Source of all values: a machine-learned model estimating the named method's output, not calculations or measurements. Some random noise has been added.

The neutral-pair binding energy (positive when the pair is more stable than its separate neutral parts) for a pair of adjacent defects in θ-Al2O3 comprising Li occupying one Al site and interstitial C, according to ML-estimated HSE06, is 3.89 eV.
System: the Nb_i defect as a nearest neighbour of one Y atom in place of a host Hf atom in hafnon, HfSiO4; functional: ML-estimated HSE06; pair binding energy (energy of the isolated neutral defects minus that of the neutral pair): 6.6 eV.
Estimated pair stabilization energy (energy saved by combining two neutral defects into a neutral complex) for W occupying one Ti site and W substituting for Ti in adjacent positions in the TiO2 (P42/mnm) lattice (ML-estimated HSE06): -0.61 eV.
Entry for one Y atom in place of a host Ga atom directly beside substitutional Zn on the Ga site in β-Ga2O3: ML-estimated HSE06 pairing energy (isolated neutral defects minus neutral pair, positive if bound) = 0.4 eV.
For the binding energy (separated minus paired, all defects neutral) for an extra Cl atom between lattice sites paired with the Sc interstitial at nearest-neighbour distance in wurtzite GaN, the ML-estimated HSE06 value is about 2.95 eV.
In this work, the pairwise binding energy for F on a host lattice site next to Ca on a host lattice site in C (remark: all defects neutral) at the ML-estimated HSE06 level is about 7.81 eV.
Entry for a complex of an interstitial Ta atom and Ba substituting for Ga at nearest-neighbour separation in zinc-blende GaSb (remark: all defects neutral): ML-estimated HSE06 defect-pair binding energy = 1.53 eV.
What does ML-estimated HSE06 give for the neutral-pair binding energy (positive when the pair is more stable than its separate neutral parts) of cuprite Cu2O with Al at an interstitial site sitting right next to Y at a site normally held by Cu? about 1.3 eV.
The defect binding energy (pair and separate parts all uncharged, positive means bound) for O on the Se sublattice in the first coordination shell of one Pd atom in place of a host Zn atom in zinc-blende ZnSe, according to ML-estimated HSE06, is about 0.6 eV.
Q: What is the ML-estimated HSE06 pairwise binding energy for GeO2 (P42/mnm) containing Y substituting for Ge and a vacancy on the Ge sublattice as nearest neighbours (remark: all defects neutral)? A: 0.6 eV.
The defect-pair binding energy (all species neutral, positive for attraction) for GaN with an interstitial Na atom sitting right next to an interstitial H atom, according to ML-estimated HSE06, is 1.4 eV.
For a system consisting of the first-neighbour pair formed by Ta at an interstitial site and interstitial Fe in ZrSiO4, the ML-estimated HSE06 binding energy (cost of moving the two defects far apart, all species neutral) is about 0.2 eV.
